Surrogate-model predictions for materials that may not exist (not simulated directly):

film of cubic MgAl$_2$O$_4$(100) on hexagonal Ti(10$\bar{1}$0) by ML-r2SCAN+rVV10 (remark: this method failed a lab check) → work of separation per unit area 3.61 J/m2
amorphous Hf77Al19Sc4 oxide by ML-r2SCAN with HSE06's shift (remark: a learned potential made the glass; this method failed a lab check) → predicted E$_g$ (Tauc) 5.55 eV
RuO$_2$/O-terminated diamond(001) by ML-r2SCAN with HSE06 band edges (remark: this method failed a lab check) → n-type Schottky barrier height 3.13 eV
film of H-phase Ti$_2$AlN(0001) on tetragonal LaCuOS(001) by ML-r2SCAN+rVV10 (remark: this method failed a lab check) → work of separation per unit area 3.03 J/m2
ZnSc$_4$Mg$_3$Te [I$\bar{4}$2m, #121] by ML-DFT (r2SCAN) → plasma frequency 2.10 eV
BOCl (0001) [P$\bar{3}$m1, #164] by ML-r2SCAN+D4 → IP 7.85 eV
In0.4375Ga0.5625As/MgSe on GaAs(001) by ML-HSE06 + SOC (remark: this method failed a lab check) → conduction band offset (MgSe relative to In$_{0.4375}$Ga$_{0.5625}$As) 0.76 eV
a-Zn–Al–Ge–In–O (13.9 at.% Zn, 12.2 at.% Al, 9.8 at.% Ge, 4.9 at.% In and 59.2 at.% O) by ML-r2SCAN+rVV10 (remark: a learned potential made the glass) → gravimetric density 4.71 g/cm^3
GaInSe$_2$ [I$\bar{4}$2d, #122], interstitial In diffusion, ion charge: 1, path: the easiest by ML-HSE06 on a learned potential's paths → migration energy 0.36 eV
amorphous Ge43Sb24Se23Te10 by ML-r2SCAN+D3 (remark: a learned potential made the glass) → formation energy -0.01 eV atom⁻¹
a-BN (atomic ratio B:N = 59:41, density 3.434 g/cm³) by ML-r2SCAN+rVV10 (remark: a learned potential made the glass) → formation energy -0.53 eV atom⁻¹
Cd$_2$Ge$_3$O$_8$ [C2/m, #12], Al substituting for Ge by ML-hybrid DFT (HSE06) (remark: further charges may be stable) → (0/1−) acceptor level above the valence band 0.75 eV